Rough figures, taken from calculations and perturbed at random.

For 1L Bi2Te3/CoSi2 (111), the work of separation without relaxation at the approximate r2SCAN+rVV10 level of theory is 0.6 J m⁻².
Approximate r²SCAN ideal work of separation with unrelaxed surfaces for crystalline Ti3Zr on amorphous HfO2 with 7 O/nm² between them (remark: a learned potential made the glass): 3.5 J m⁻².
The entry for the crystalline NbTiN2/HfO2 interface, with 2 O/nm² at the interface (remark: a learned potential made the glass) records the approximate r²SCAN ideal work of separation with unrelaxed surfaces as 2.89 J m⁻².
The ideal work of separation with unrelaxed surfaces that approximate r²SCAN assigns to the Os3Nb/HfO2 interface (remark: a learned potential made the glass) is about 2.71 J m⁻².
The table lists the approximate r²SCAN ideal work of separation with unrelaxed surfaces for the Ni3Cu/ZrO2 interface (remark: a learned potential made the glass) as 1.4 J m⁻².
As for crystalline HfC on amorphous Al2O3 with 7 O/nm² between them (remark: a learned potential made the glass), the ideal work of separation with unrelaxed surfaces with approximate r²SCAN comes out at 1.49 J m⁻².
According to approximate r2SCAN+rVV10, the work of separation without relaxation for 1L WSe2/1T-TaSe2 equals 0.59 J m⁻².
In the case of monolayer GaSe on PdBi2, the work of separation without relaxation from approximate r2SCAN+rVV10 is about 0.25 J m⁻².
If you need the ideal work of separation with unrelaxed surfaces for the crystalline Mg/Al2O3 interface (remark: a learned potential made the glass), approximate r²SCAN gives about 1.1 J m⁻².
We report the approximate r²SCAN ideal work of separation with unrelaxed surfaces for the Sn3Pt/HfO2 interface (remark: a learned potential made the glass) as about 0.1 J m⁻².
With exchange and correlation described by approximate r2SCAN+rVV10, the work of separation without relaxation for 1L ZrSe2/Ag (100) is about 0.56 J m⁻².
For 1L HfS2/Ru (10-11), the approximate r2SCAN+rVV10 work of separation without relaxation is 2.0 J m⁻².
The ideal work of separation with unrelaxed surfaces for the crystalline Hf3NbN4/ZrO2 interface (remark: a learned potential made the glass), according to approximate r²SCAN, is about 3.14 J m⁻².
Note that the approximate r²SCAN ideal work of separation with unrelaxed surfaces for the crystalline IrW/HfSiO4 interface (remark: a learned potential made the glass) is about 1.69 J m⁻².
The approximate r2SCAN+rVV10 work of separation without relaxation for 1L HfSe2/VSe2 is 0.5 J m⁻².
Here the ideal work of separation with unrelaxed surfaces for the Nb3Be/SiO2 interface (remark: a learned potential made the glass) is given by approximate r²SCAN as about 2.13 J m⁻².
Question: For the OsRu/HfSiO4 interface (remark: a learned potential made the glass), what is the ideal work of separation with unrelaxed surfaces in approximate r²SCAN? Answer: 0.5 J m⁻².
As for the TaTi/SiO2 interface (remark: a learned potential made the glass), the ideal work of separation with unrelaxed surfaces with approximate r²SCAN comes out at about 3.25 J m⁻².
